Surrogate-model predictions

## baddeleyite-type HfO$_{2}$, In$_{Hf}$–O$_{i}$ pair
estimated HSE06 results
remark: shallow levels aren't counted
(0/−) charge transition level above the VBM: 1.29 eV

## wurtzite AlN [P63mc], Ta on Al's site next to a vacancy of Al
estimated HSE06 results
remark: shallow levels aren't counted
(2+/+) charge transition level above the VBM: 0.61 eV